Estimates, from a fitted model

ML-estimated volume per atom [Å³ per atom]:
MnK2H4Cl2O10, 12.77
ScZr2 (P63/mmc, #194), 23.7
Cmcm Yb4Ir3O9F6, 12.39
CoHgS4C4As4, 23.3
LiSr2CN2Cl3, 19.27
YCr2Ge2, 17.45
CaMn4Ni3Ge4, 14.75
Mn17Si2Cr4, 12.38
BeH6C2N2O4, 9.32
CuSeS4, 22.7
RbCs2AuO2, 27.8
EuTb6O10 (Pc, #7), 15.16
Ni5Zn4Te3S18, 19.54
ordered K1.5Na0.5AsO3F (P-3m1, #164), 16.12
CoTa2TbO8, 11.65
Tm19Rb5O31, 14.78
ordered Cd0.5Mg0.5GeSb2, 30.4
Ba2Nd0.6Mn0.4MoO6, 14.59
FH5C2SbO3, 10.89
Rb2Te2P, 39.5
K4Cl2O (I4/mmm, #139), 28.7
Co3ZrLi3F16, 11.76
Ho3Ge3RhIn6, 22.2
MoZn2SO7, 13.81
Cu2PClO4, 13.01
Sr2NiGaO3.75F2.25 (P4/mmm, #123), 12.54
AlIn0.01Ga0.99O3, 9.44
Ba12NdB3P4O12, 22.5
Nd5Si3N9, 13.81
Ca0.7Er0.013F2.3, 13.35
BiCa2O6P, 13.91
Zn2TeO3, 15.09